Machine-learning estimates, not calculations

Q: What does ML-HSE06 hybrid DFT give for P migration by the vacancy mechanism in ZnSe [F-43m] (zinc-blende, on Se's site, paired with a vacancy of Se, charge +1)?
A: The migration barrier is 1.75 eV.